{"formula": "junction between InAlAs (In fraction 0.625) and In0.25Ga0.75As0.3125P0.6875 (substrate: InAs0.875P0.125(001))", "xc": "ML-HSE06 with spin–orbit coupling", "remark": "this method failed a lab check", "valence band step from In0.25Ga0.75As0.3125P0.6875 to In0.625Al0.375As [eV]": -0.22}
{"formula": "amorphous Hf0.8Zr0.2O2 on 4H-SiC", "xc": "ML-r2SCAN with hybrid band edges", "remark": "a learned potential made the glass; this method failed a lab check", "conduction-band offset ΔE_c (Hf0.8Zr0.2O2 relative to 4H-SiC) [eV]": 0.76}
{"formula": "junction between MgSe and HgMgSe (Hg fraction 0.1875) (substrate: InAs0.5625P0.4375(110))", "xc": "ML-HSE06 with spin–orbit coupling", "remark": "this method failed a lab check", "conduction band step from MgSe to Hg0.1875Mg0.8125Se [eV]": -0.66}
{"formula": "YScVCoP2N2", "sg": "#76", "xc": "ML-r2SCANh", "ε_inf": 15.8}
{"formula": "1L-Sb2Te3/Ti2CCl2 interface", "xc": "ML-r2SCAN+rVV10", "ideal work of separation (unrelaxed) [J/m^2]": 0.22}
{"formula": "Ba3Hf2O7", "sg": "I4/mmm", "xc": "ML-r2SCAN", "ε_inf": 4.13}
{"formula": "PbO", "sg": "P4/nmm", "case": "Tb on Pb's site", "xc": "ML-r2SCAN+rVV10 with HSE06 band edges", "remark": "further charges may be stable; 4f levels left out", "transition level ε(+1/0) measured from the VBM [eV]": 1.87}
{"formula": "NiAs (11-22)", "sg": "#187", "xc": "ML-BEEF-vdW, on RPBE's structures", "Cl adsorption energy (BEEF-vdW) [eV]": -0.51}
{"formula": "Mg8ScIn4Pd", "sg": "I-4", "case": "(120) surface", "xc": "ML-RPBE", "E_ad of H using RPBE [eV]": -0.35}
{"formula": "Mg6Fe6Ni3Ir5Rh (131)", "sg": "#65", "xc": "ML-r2SCAN", "surface formation energy [J/m^2]": 1.99}
{"formula": "TiRh3 on a BeTe (001) substrate", "xc": "ML-r2SCAN", "interface energy per unit area [J/m^2]": 0.62}
{"formula": "Rb2TiSnW3O14", "sg": "C2", "xc": "ML-HSE06", "ε_inf": 3.81}
{"formula": "Sc6CuAl3", "sg": "#11", "xc": "ML-r2SCAN", "estimated energy band gap [eV]": 0.00}
{"formula": "Li2CoHfO4", "sg": "#6", "xc": "ML-r2SCAN+U, with HSE06's ε∞", "low-frequency dielectric constant": 16.5}
{"formula": "Ti(SO4)2", "sg": "#14", "case": "carriers: electrons", "xc": "ML-HSE06 with spin-orbit coupling where it matters, over all directions", "electron band mass [m0]": 3.3}
{"formula": "C10H9NO5S", "sg": "#2", "xc": "ML-r2SCAN", "ε_inf": 2.93}